Surrogate-model predictions for possibly hypothetical materials:

We ran ML-r²SCAN on La₂Au₂Ge (Immm) and found that its ħω_p is 3.42 eV.
When Zr₃Nb₂Si₄ (P2₁/c) is calculated with ML-r²SCAN, the ħω_p is 2.87 eV.
When SrMgPt2Si2 (P-3m1) is calculated with ML-r²SCAN, the ħω_p is 5.82 eV.
We ran ML-r²SCAN on NbCu₃Zn₂ (P4/mmm) and found that its ħω_p is 6.62 eV.
We ran ML-r²SCAN on Mg₃Zr₂In₃ (P6̄2m) and found that its ħω_p is 3.28 eV.
When Ta2As3 (C2/m) is calculated with ML-r²SCAN, the ħω_p is 2.89 eV.
We ran ML-r²SCAN on BiSiHfGa (F-43m) and found that its ħω_p is 4.86 eV.
When FeRh₂Si₄ (C2/m) is calculated with ML-r²SCAN, the ħω_p is 3.26 eV.